Task: estimate the ML-r²SCAN+rVV10 result for BL WAg₂S₄ (remark: this method failed a lab check).
Answer: separation energy per unit area 0.24 J/m²

Q: What does ML-r²SCAN give for a film of TaNi₃ on SiGe(110)?
A: The interfacial energy γ is 0.5 J/m².

Task: estimate the ML model of the study of adsorption in HSE06+D4 (starting from r²SCAN's structures) result for the (001) AgBa₂InSe₄ surface [#121].
Answer: E_ads of CO (HSE06+D4) -0.4 eV

Q: What does ML-HSE give for the (101) surface plane of SrMnO(BO₃) [#62] (from the bulk band edges)?
A: The ionisation energy is 5.5 eV.